Estimates for ideal, clean interfaces

| Crystal | Functional | Remark | Ideal work of separation [J m-2] |
|---|---|---|---|
| cubic CoGa(110)/rock-salt SrPo(100) stack | ML-r²SCAN+rVV10 | this method failed a lab check: work of separation | 0.83 |
| cubic Ir(111)/orthorhombic Ag2BaSnS4(001) stack | ML-r²SCAN+rVV10 | this method failed a lab check: work of separation | 1.94 |
| Fm-3m Co2MnSn(100) on Fd-3m C(111) | ML-r²SCAN+rVV10 | this method failed a lab check: work of separation | 5.09 |
| Pnma SrNbO3(010) on Cmcm ZrSi2(010) | ML-r²SCAN+rVV10 | - | 2.55 |
| fcc Ac(111)/orthorhombic LaYO3(110) stack | ML-r²SCAN+rVV10 | this method failed a lab check: work of separation | 1.25 |
| I4/m Nb5Te4(110) on Fm-3m NaF(100) | ML-r²SCAN+rVV10 | this method failed a lab check: work of separation | 0.21 |
| half-Heusler TaRuSb(110)/monoclinic Al2O3(100) stack | ML-r²SCAN+rVV10 | - | 0.62 |
| cubic HfC(100)/orthorhombic AlGaN2(010) [wurtzite (10-10)] stack | ML-r²SCAN+rVV10 | this method failed a lab check: work of separation | 1.71 |
| tetragonal TiAl3(112)/hcp Os(0001) stack | ML-r²SCAN+rVV10 | - | 4.57 |
| cubic GaAs(110)/trigonal SrMg2Sb2(0001) stack | ML-r²SCAN+rVV10 | - | 0.69 |
| I4/mcm Ta2B(001) on Pm-3m CoGa(110) | ML-r²SCAN+rVV10 | - | 4.21 |
| Fm-3m Al(111) on I4/mcm TlInTe2(110) | ML-r²SCAN+rVV10 | this method failed a lab check: work of separation | 0.8 |
| tetragonal Sn(110)/cubic CuI(110) stack | ML-r²SCAN+rVV10 | this method failed a lab check: work of separation | 0.54 |
| hexagonal WN(10-10)/orthorhombic SnS(100) stack | ML-r²SCAN+rVV10 | this method failed a lab check: work of separation | 0.6 |
| rhombohedral NiS(11-20)/D022 NbGa3(101) stack | ML-r²SCAN+rVV10 | - | 1.74 |
| film of Os(0001) on Al-terminated Ta2AlC(0001) (211 MAX structure) | ML-r²SCAN+rVV10 | this method has passed no lab check, and failed one on pairs that react | 4.55 |